| Compound | Symmetry | System | Method | Result |
|---|---|---|---|---|
| arsenic(V) oxide | P4/n, #85 | (001) surface plane | ML-r²SCAN+D4 | surface energy 0.44 J/m² |
| AuBa4RbO11 | C2/c, #15 | - | ML-r2SCAN | mean electron effective mass 1.93 electron masses |